Machine-learning estimates, not calculations

Task: estimate the surrogate r2SCAN+rVV10 result for the C15 LuIr2 (100)/trigonal BaSb2O6 (10-12) interface (remark: this method failed a lab check: work of separation).
Answer: work of separation 3.07 J/m²